Calculated results with some random noise added

{"formula": "MoS2", "case": "Ni interstitial, q = 0, bulk 2H", "xc": "approximate r2SCAN", "migration barrier (within the (0 0 1) plane) [eV]": 1.39}
{"formula": "monoclinic HfO2", "case": "Sr occupying one Hf site next to N substituting for O", "xc": "approximate HSE06", "remark": "the host may rearrange around N_O–Sr_Hf(+4); N_O–Sr_Hf(+4) may not be converged; the host may rearrange around Sr_Hf(0)", "defect-pair binding energy for N_O(+4) + Sr_Hf(0) → N_O–Sr_Hf(+4) [eV]": 1.71}
{"formula": "HfZrO4", "sg": "Pc", "case": "N on O's site next to Ti on Hf's site, an ordered alloy", "xc": "approximate HSE06", "position of the +3/+1 level above the VBM [eV]": 2.3}
{"formula": "germanium", "case": "complex of substitutional Sn on the Ge sublattice and a H interstitial", "xc": "approximate HSE06", "binding energy in the neutral charge state [eV]": 0.21}
{"formula": "rutile GeO2", "sg": "P42/mnm", "case": "Si on Ge's site next to a vacancy of Ge", "xc": "approximate HSE06", "remark": "the host may rearrange around Si_Ge–v_Ge(0); Si_Ge–v_Ge can rearrange into a lower defect", "ε(0/-2) referenced to the valence band edge [eV]": 1.26}
{"formula": "hexagonal GaN", "case": "C on Ga's site next to a vacancy of N", "xc": "approximate HSE06", "remark": "C_Ga–v_N can rearrange into a lower defect", "ε(+2/+1) referenced to the valence band edge [eV]": 2.64}
{"formula": "β-Si3N4", "case": "Mg on Si's site next to P on Si's site", "xc": "approximate HSE06", "energy of the +1/0 transition below the conduction band bottom [eV]": 5.19}
{"formula": "α-quartz SiO2", "case": "B on Si's site next to P on Si's site", "xc": "approximate HSE06", "binding energy at E_F = mid-gap [eV]": 1.36}
{"formula": "GaAs", "sg": "F-43m", "case": "magnesium hopping via vacancies, zinc-blende, on Ga's site, paired with a vacancy of Ga, charge -4", "xc": "approximate r2SCAN", "remark": "The guest and the vacancy have formal charges of one sign, so they may repel, and be kept together only by the definition; In r2SCAN a form with the empty site further from the guest, or the host further rearranged, lies up to 0.2 eV below the lowest compact form; The r2SCAN search in 216 sites also met a path whose top is at only about 1.8 eV", "activation energy for migration (in all three dimensions) [eV]": 1.98}
{"formula": "monoclinic ZrO2", "case": "Sr_Zr substitutional defect and Mg on the Zr sublattice side by side", "xc": "approximate HSE06", "binding energy associated with Mg_Zr(-2) + Sr_Zr(-2) → Mg_Zr–Sr_Zr(-4) [eV]": -0.4}
{"formula": "4H-SiC", "sg": "P63mc", "case": "V_Si-F_i pair", "xc": "approximate HSE06", "remark": "v_Si–F_i can rearrange into a lower defect", "E(-2/-3) − E_VBM [eV]": 3.18}
{"formula": "C-type Sc2O3", "case": "nearest-neighbour pair of a single Sc vacancy and a vacancy left by a missing O atom", "xc": "approximate HSE06", "energy lowering upon pairing, v_O(+1) + v_Sc(-3) → v_O–v_Sc(-2) [eV]": 1.48}
{"formula": "zinc-blende GaP", "case": "complex of a nitrogen atom occupying a phosphorus site and substitutional sulfur on the phosphorus sublattice", "xc": "approximate HSE06", "energy released by the reaction N_P(0) + S_P(+1) → N_P–S_P(+1) [eV]": 0.16}
{"formula": "hexagonal La2O3", "case": "1NN complex of Hf substituting for La with Si at a site normally held by La", "xc": "approximate HSE06", "remark": "Hf_La–Si_La(-2) has rearranged away from the named sites; the host may rearrange around Hf_La–Si_La(-2)", "binding energy of the pair in charge state -2 [eV]": 1.01}
{"formula": "BeO", "sg": "P63mc", "case": "Na migration by the interstitial mechanism, wurtzite, charge +1", "xc": "approximate r2SCAN", "energy barrier for diffusion (excluding formation) (within the (0 0 1) plane) [eV]": 0.68}
{"formula": "AlAs", "sg": "F-43m", "case": "interstitial F diffusion, zinc-blende, charge -1", "xc": "approximate r2SCAN", "migration barrier (in all three dimensions) [eV]": 1.38}